None of the values below was calculated or measured; each is a machine-learned estimate of what the named method would yield. Some random noise has been added.

For a complex of one vacancy and two In and two Ga on adjoining lattice sites in Si (Fd-3m), the surrogate HSE06 total complex binding energy (summed formation energies of the neutral constituents minus that of the neutral cluster) is 6.07 eV.
We report the surrogate r2SCAN+rVV10 relaxed separation work for molybdenum disilicide-type MoSi2(101) covered first with 4.9e14 atoms/cm² of C and then with Al(111) (remark: this method has passed no lab check, and failed one on pairs that react) as about 2.7 J/m².
Q: What is the surrogate HSE06 binding energy (neutral pair relative to its separate neutral parts, positive if bound) for As occupying one P site directly beside the B_i defect in zinc-blende GaP? A: about 0.3 eV.
Based on surrogate r2SCAN, the minimum segregation energy (interface minus semiconductor interior, at the most favourable site) for an interface between Cu3Se2 and Si(110) containing the Fe interstitial (remark: an idealized interface) is estimated at -1.08 eV.
Surrogate r2SCAN predicts the work of separation (relaxed separated slabs minus the joined interface, per unit area, with the impurity on its preferred side) for the Ag(111)/Ta3N5(110) (pseudobrookite structure) interface with B impurities at 1.2e15 cm⁻² (remark: not checked against measurements) to be 1.2 J/m2.
At the surrogate HSE06 level, the pair binding energy (energy of the isolated neutral defects minus that of the neutral pair) for interstitial Mo in the first coordination shell of a single P atom replacing O in anatase TiO2 is about 2.24 eV.
Within surrogate r2SCAN, the impurity-modified work of separation for NiGe(011) (MnP structure) coated with Fe(110), with a sheet density of 4.7e14 N atoms per cm² at the boundary (remark: not checked against measurements) comes to 2.2 J/m².
The surrogate HSE06 value of the binding energy (drop in energy from two distant neutral defects to one neutral pair) for a defect pair in InGaZnO4 (P2/m) with the Ba-on-In substitution next to a single Nb interstitial is 3.84 eV.
For the 1NN complex of the Au interstitial with the Sc_i defect in ZnO (P63mc), we find the surrogate HSE06 neutral-pair binding energy (positive when the pair is more stable than its separate neutral parts) to be about 2.0 eV.
Applied to Ti on the In sublattice and a vacancy left by a missing Ga atom side by side in InGaZnO4, surrogate HSE06 gives the neutral complex binding energy as about 2.5 eV.
With the surrogate r2SCAN functional, the segregation energy for interstitial W at the interface between Nb3Au2 and SiGe(110) (remark: an idealized interface) works out to -3.6 eV.
With surrogate HSE06, the pair dissociation energy (energy needed to split the neutral pair into isolated neutral defects) for a complex of substitutional C on the O site and a single Bi atom replacing Y at nearest-neighbour separation in bixbyite Y2O3 is 4.2 eV.
The table lists the surrogate r2SCAN interfacial dopant segregation energy for interstitial S at the junction of Rh and Si(001) (remark: an idealized interface) as about -1.92 eV.
Surrogate r2SCAN+rVV10 | Pd(111) in contact with HfO2(101) (tetragonal zirconia structure) across an interface containing 0.29 ML of Mn (remark: this method failed a lab check: a work of adhesion's change between two substrates) | impurity-modified work of separation | 1.6 J/m2
Checked the surrogate HSE06 defect-defect binding energy for interstitial Fe and the O vacancy in adjacent positions in the SiO2 (P3221) lattice (remark: all defects neutral) and got about 3.1 eV.
